Estimates, from a fitted model

For each compound: ML-estimated static dielectric constant; ML-estimated formation enthalpy [eV/atom]; ML-estimated bulk modulus [GPa]; ML-estimated Debye temperature [kelvins]; ML-estimated volume per atom [Å³]
LiGaSn = 23.4 -0.26 46.0 299 21.1
FeSiBiF₉ = 7.6 -2.80 37.7 292 13.94
RbNbCH2N3 = 11.7 -0.50 37.2 290 14.27
Ca3Tl2BiAsO10 = 14.6 -2.00 96 316 14.62
GdMoO₄Cl₀.₉₂Br₀.₀₈ = 10.4 -2.64 64 288 17.37
CaSi₂(GaO₄)₂ = 8.0 -2.91 86 462 13.21
BaCaSrWO₆ = 20.2 -3.03 117 378 14.42
TiNi₂Te₅WO₁₇ = 23.6 -1.55 63 338 13.34
YbZn₄B₃O₁₀ = 9.5 -2.50 127 461 10.83
Cd0.86Zn0.14O = 18.1 -1.38 150 348 12.66
Ca₃TiGa₁₂WO₂₅ = 17.9 -2.48 126 440 12.28
ScTaMn₂Te₆ = 23.8 -0.72 37.0 188 26.5
Li₂YFeW₂O₁₀ = 19.2 -2.52 136 422 11.11
LaNdO3 = 28.7 -3.74 132 381 16.03
BaMoAs₂O₈ = 13.0 -2.02 49.5 311 14.83
TmScWO6 = 20.5 -3.23 167 438 12.00
CrScN3 = 21.5 -0.99 151 593 11.02
CuLa₀.₈P₀.₂O₂ = 14.1 -2.48 105 328 15.07
CaSe₃O₁₀ = 7.8 -1.18 34.3 293 14.46
CeTiNbO₆ = 38.4 -3.36 132 450 12.79
Ca₂MgGe₂O₇ = 12.8 -2.73 90 375 13.57
MgCr₂S₃.₈Se₀.₂ = 9.4 -1.13 90 364 18.76
Ba₂Tb₀.₉Zr₀.₀₁₈NbIn₀.₁O₆.₀₄ (I4/m, No. 87) = 38.2 -3.37 142 409 15.01
NaTa₅O₁₃ = 41.2 -3.04 185 362 12.30